Estimated by a model fitted to DFT

orthorhombic TiGe2 (010)/pyrite-type PdAs2 (111) interface by surrogate r2SCAN+rVV10 → work of separation 2.11 J/m²
hexagonal VB2 (10-12)/cubic ZrC (100) interface by surrogate r2SCAN+rVV10 → work of separation 2.77 J/m²
Pm-3m ZrRh3(100) on R-3m Bi4Te3(10-11) by surrogate r2SCAN+rVV10 (remark: this method failed a lab check: work of separation) → work of separation 2.81 J/m²
α-Ga (111)/orthorhombic CaCl2 (100) interface by surrogate r2SCAN+rVV10 (remark: this method failed a lab check: work of separation) → work of separation 0.31 J/m²
hexagonal SrAs (10-10)/cubic Li2Se (110) interface by surrogate r2SCAN+rVV10 → work of separation 0.82 J/m²
orthorhombic CaAg (001)/cubic TiIr3 (100) interface by surrogate r2SCAN+rVV10 → work of separation 3.16 J/m²
hexagonal NbN (10-11)/cubic LaRu2 (100) interface by surrogate r2SCAN+rVV10 → work of separation 3.53 J/m²
I4/mmm Pt2Si(101) on P63/m Nb3Se4(11-20) by surrogate r2SCAN+rVV10 → work of separation 1.24 J/m²
tetragonal WB (001)/FeB-type ZrGe (110) interface by surrogate r2SCAN+rVV10 → work of separation 2.81 J/m²
triclinic Nb2Se9 (001)/cubic ZnSe (110) interface by surrogate r2SCAN+rVV10 → work of separation 0.3 J/m²
P-3m1 SnSe2(0001) on Cmc21 Ag2GeS3(010) by surrogate r2SCAN+rVV10 → work of separation 0.31 J/m²
Fd-3m ScNi2(111) on P63/mmc Ta4AlC3(0001) by surrogate r2SCAN+rVV10 → work of separation 4.88 J/m²
R-3m RbYS2(10-14) on Pnma SnSe(100) by surrogate r2SCAN+rVV10 → work of separation 0.5 J/m²
WC-type ZrTe (11-20)/cubic Laves phase ScNi2 (110) interface by surrogate r2SCAN+rVV10 → work of separation 2.69 J/m²
L10 MnPt (110)/orthorhombic HfTe5 (010) interface by surrogate r2SCAN+rVV10 → work of separation 1.11 J/m²
orthorhombic SrSn (001)/hexagonal Sm (0001) interface by surrogate r2SCAN+rVV10 → work of separation 1.5 J/m²
cubic Pd13Te3 (100)/tetragonal Bi2OS2 (001) interface by surrogate r2SCAN+rVV10 (remark: this method failed a lab check: work of separation) → work of separation 1.21 J/m²
cubic HoTl (111)/cubic GaN (110) interface by surrogate r2SCAN+rVV10 (remark: this method failed a lab check: work of separation) → work of separation 2.33 J/m²
orthorhombic Sr3Sn2O7 (100)/orthorhombic FeSe2 (101) interface by surrogate r2SCAN+rVV10 → work of separation 0.51 J/m²
Ima2 Ba2In2O5(100) on Ibam SiSe2(110) by surrogate r2SCAN+rVV10 → work of separation 0.52 J/m²
Ni2B (101) with a Cu (001) overlayer by surrogate r2SCAN+rVV10 (remark: this method has passed no lab check, and failed one on pairs that react) → work of separation 3.87 J/m²
Fm-3m NaBr(100) on I41/a BaMoO4(001) by surrogate r2SCAN+rVV10 → work of separation 0.33 J/m²
Pnma SrRuO3(010) on P63/mmc Ru(10-11) by surrogate r2SCAN+rVV10 → work of separation 3.38 J/m²
P6422 TaSi2(0001) on P63/mcm Zr5Si3(0001) by surrogate r2SCAN+rVV10 → work of separation 3.83 J/m²